A fitted model's guesses (not calculations):

Calculations on triclinic ordered MgSi<sub>0.5</sub>Sn<sub>0.5</sub>N<sub>2</sub> (space group P1) with ML-r²SCAN yield a lattice vibrational free energy at 50 K of 85 meV per atom.
With ML-r²SCAN, we obtain for tetragonal hafnium zinc silicide HfZn<sub>2</sub>Si<sub>2</sub> (space group I4/mmm) a lattice vibrational free energy at 50 K of 36 meV per atom.
Calculations on MgTiGeO5 (space group Cc) with ML-r²SCAN yield a lattice vibrational free energy at 50 K of 75 meV per atom.
With ML-r²SCAN, we obtain for triclinic Er<sub>3</sub>Ta<sub>2</sub>Al<sub>4</sub>Cr<sub>3</sub>As<sub>9</sub> (space group P1) a lattice vibrational free energy at 50 K of 33 meV per atom.
With ML-r²SCAN, we obtain for cubic actinium lutetium zirconium oxide AcLuZrO<sub>5</sub> (space group Fd-3m) a lattice vibrational free energy at 50 K of 56 meV per atom.
Calculations on monoclinic Ba<sub>3</sub>B<sub>2</sub>(PO<sub>4</sub>)<sub>4</sub> (space group P2<sub>1</sub>/c) with ML-r²SCAN yield a lattice vibrational free energy at 50 K of 97 meV per atom.
With ML-r²SCAN, we obtain for AuZn (space group Pm-3m) a lattice vibrational free energy at 50 K of 16 meV per atom.
Calculations on orthorhombic silver(I) chromate (space group Imm2) with ML-r2SCAN+rVV10 yield a lattice vibrational free energy at 50 K of 57 meV per atom.
With ML-r2SCAN+U, we obtain for tetragonal strontium manganese trioxide (space group I4/mcm) a lattice vibrational free energy at 50 K of 62 meV per atom.
Calculations on LiMnH4P4O14 (space group P-1) with ML-r2SCAN+U yield a lattice vibrational free energy at 50 K of 131 meV per atom.
With ML-r2SCAN+rVV10, we obtain for SiOSe3 (space group R-3) a lattice vibrational free energy at 50 K of 48 meV per atom.
Calculations on orthorhombic rhodium antimonide RhSb (space group Pnma) with ML-r²SCAN yield a lattice vibrational free energy at 50 K of 26 meV per atom.